Rough figures, taken from calculations and perturbed at random

monoclinic HfO2 (No. 14), (Vac_O + La_Hf) complex
functional: approximate DFT-HSE06
transition level above valence band (-1/-2): 5.2 eV

GaN, (P_N + C_N) complex
functional: approximate DFT-HSE06
transition level above valence band (+1/0): 0.91 eV

m-O2Zr, (Si_Zr + Nb_Zr) complex
functional: approximate DFT-HSE06
remark: some electrons of Nb_Zr–Si_Zr(-2) may be the host's own
transition level above valence band (-1/-2): 5.28 eV